These calculated values have been blurred a little, so none is exact.

The hole barrier from the first layer into the second obtained with approximate dielectric-dependent hybrid + spin-orbit coupling for a PbZrO3/LaLu0.75Sc0.25O3 heterostructure, pseudomorphic on LaSc0.25Lu0.75O3(001) is 0.46 eV.
Result for an AlP0.125As0.875/Al0.375Ga0.625As0.8125P0.1875 heterostructure, pseudomorphic on GaAs(001), approximate HSE06 + spin-orbit coupling level, hole barrier from the first layer into the second: -0.4 eV.
When a Ge0.03125Si0.96875/Ge0.3125Si0.6875 heterostructure, pseudomorphic on Si(001) is treated with approximate HSE06 + spin-orbit coupling, the hole barrier from the first layer into the second is about -0.3 eV.
At the approximate HSE06 + spin-orbit coupling level, the hole barrier from the first layer into the second for In0.5Ga0.5P0.375Sb0.625/In0.9375Al0.0625P0.75Sb0.25 on GaAs0.1875Sb0.8125(001) is 0.41 eV.
Approximate dielectric-dependent hybrid + spin-orbit coupling | a β-Ga0.75Al1.25O3/β-AlGaO3 heterostructure, pseudomorphic on β-Al1.25Ga0.75O3(−201) (remark: this method failed a lab check: barrier for holes) | hole barrier from the first layer into the second | -0.19 eV
Based on approximate HSE06 + spin-orbit coupling, the hole barrier from the first layer into the second for a CdSe/CdTe0.375S0.625 heterostructure, pseudomorphic on GaSb(001) is estimated at -0.19 eV.
Within approximate HSE06 + spin-orbit coupling, the hole barrier from the first layer into the second for Ge/Si0.25Ge0.75 on Si0.25Ge0.75(110) comes to about 0.12 eV.
[approximate HSE06 + spin-orbit coupling] The hole barrier from the first layer into the second for In0.75Al0.25As0.875P0.125/In0.6875Ga0.3125As on In0.6875Ga0.3125As(110) is about -0.11 eV.
The predicted hole barrier from the first layer into the second for a Zn0.75Cd0.25Se0.4375Te0.5625/InP heterostructure, pseudomorphic on InP(110), using approximate HSE06 + spin-orbit coupling, is about 0.3 eV.
With the approximate HSE06 + spin-orbit coupling functional, the hole barrier from the first layer into the second for a Ga0.375In0.625As/In0.8125Al0.1875As0.3125P0.6875 heterostructure, pseudomorphic on InP(001) works out to 0.45 eV.
The approximate dielectric-dependent hybrid + spin-orbit coupling functional places the hole barrier from the first layer into the second for SrSn0.5Ti0.5O3/SrSnO3 on PrScO3(001) at about 0.50 eV.
